Values estimated by a neural network for known or invented materials.

Q: What does ML-HSE06 + SOC give for AlAs₁₋ₓPₓ (x = 0.6875)/AlAs₁₋ₓPₓ (x = 0.25), pseudomorphic on InP(110) (remark: this method failed a lab check)?
A: The conduction band offset ΔEc (positive if lower in AlAs₀.₃₁₂₅P₀.₆₈₇₅) is 0.20 eV.

Task: estimate the ML-r²SCAN result for the (10-10) surface of Na5Hf3La (P-62m).
Answer: electron work function 2.61 eV

Q: What does ML-HSE06 give for La₃Be₂P₄N₁₁ (P4bm)?
A: The optical dielectric constant is 4.92.

Task: estimate the ML-HSE06 result for the (310) facet of CsNdS₂O₈ (C2/m) (from the bulk band edges) (remark: 4f levels left out).
Answer: ionisation energy 8.64 eV

Task: estimate the ML-HSE06 + SOC result for In0.1875Ga0.8125As0.6875Sb0.3125/In0.8125Al0.1875As on InP(110) (remark: this method failed a lab check).
Answer: conduction band offset ΔEc (positive if lower in In₀.₁₈₇₅Ga₀.₈₁₂₅As₀.₆₈₇₅Sb₀.₃₁₂₅) -0.07 eV

Q: What does ML-HSE06 give for calcium zinc aluminum carbide (CaZnAl₄C₄) (P3̄m1)?
A: The estimated bandgap is 1.38 eV.

Task: estimate the ML-r2SCAN+rVV10 with HSE06 band edges result for P3̄m1 Ge₂As₂Te₅(0001) grown on Fm3̄m CeO₂(111).
Answer: valence band offset ΔEv (positive if lower in CeO₂) 2.17 eV

Q: What does ML-r²SCAN give for scandium gadolinium nitride (ScGdN₂) (R3̄m)?
A: The electron-phonon resistivity at 300 K is 42.8 uOhm cm.

Task: estimate the ML-r2SCAN+rVV10 result for ordered CaTe₀.₀₆₂₅Se₀.₁₈₇₅S₀.₇₅ (Pm3̄m).
Answer: E_form -2.40 eV atom⁻¹

Task: estimate the ML-r²SCAN result for cadmium zinc beryllium sulfide (Cd₂ZnBeS₄) (I4̄).
Answer: r2SCAN-calculated ε_inf 5.42

Q: What does ML-r2SCAN+rVV10 give for non-crystalline Zn₀.₅Zr₀.₂Si₀.₁₇Hf₀.₁₃O₁.₅ (remark: a learned potential made the glass)?
A: The modulus of elasticity in tension is 105 GPa.

Q: What does ML-RPBE give for the (101) facet of nickel zinc gallium selenide (NiZn₂GaSe₄) (I4̄2m)?
A: The CH₃ adsorption energy using the revised PBE functional of Hammer, Hansen and Nørskov is 0.80 eV.

Task: estimate the ML-r²SCAN result for the Y-Mn-Al compound Y₂Mn₃Al (R3̄m).
Answer: bare plasma frequency ωpl 2.32 eV

Task: estimate the ML-r2SCAN+rVV10 result for amorphous Sn41Ga34Zn25 oxide (remark: a learned potential made the glass).
Answer: density ρ 6.02 g/cm³

Q: What does ML-r2SCAN+rVV10 give for non-crystalline Sn₀.₈₃Al₀.₁₁Ga₀.₀₆O₁.₉₁₅ (remark: a learned potential made the glass)?
A: The energy of formation is -1.88 eV atom⁻¹.

Task: estimate the ML-r²SCAN result for a-B₁₀Fe₈₂Nb₈ (remark: a learned potential made the glass).
Answer: density ρ 7.65 g/cm³

Q: What does ML-r2SCAN+rVV10 give for non-crystalline Hf₀.₇₁Al₀.₁₄Sc₀.₁₁Mg₀.₀₄O₁.₈₃₅ (remark: a learned potential made the glass)?
A: The density ρ is 8.11 g/cm³.

Q: What does ML-r2SCAN on a learned potential's paths give for Pd vacancy migration in bismuth palladium oxide (BiPdO₃) (P1̄) (ion charge: 2, path: the easiest)?
A: The E_mig is 2.13 eV.

Q: What does ML-r²SCAN give for the (112) facet of cesium copper fluoride (Cs₂CuF₆) (I4/mmm) (from the bulk band edges)?
A: The ionisation energy is 7.97 eV.

Task: estimate the ML-r²SCAN result for Ca3YGe7Au14 (I-4m2).
Answer: estimated bandgap 0.00 eV

Task: estimate the ML-r2SCAN+rVV10 result for BeSi₂Sb₂ (C2/c).
Answer: shear modulus 40.6 GPa

Q: What does ML-r2SCAN+rVV10 with HSE06 band edges give for monolayer ZrSe3 on Ag(111) (remark: this method failed a lab check)?
A: The electron injection barrier is 0.32 eV.

Task: estimate the ML-r²SCAN result for the (120) facet of Ag-Cd-Mg compound Ag₄Cd₂Mg₃ (Amm2).
Answer: γ_surf 0.87 J m⁻²

Q: What does ML-r2SCAN with hybrid band edges give for a-Ta₀.₇Zr₀.₃O₂.₃₅ in contact with 4H-SiC (remark: a learned potential made the glass; this method failed a lab check)?
A: The conduction band offset ΔEc (positive if lower in 4H-SiC) is 0.34 eV.